ML estimates (not first-principles results)

[ML-r2SCAN+U+rVV10] Na2LiZn3Cr3O14 (P1): predicted bandgap = 1.1 eV
[ML-r2SCAN+U+rVV10] orthorhombic MnSnO4 (Cmcm): predicted bandgap = 1.3 eV
[ML-DFT-r2SCAN] tetragonal SiPb2W9 (P4/mmm): predicted bandgap = 0.0 eV
[ML-r2SCAN+U] rhombohedral LiVF3 (R3c): predicted bandgap = 3.0 eV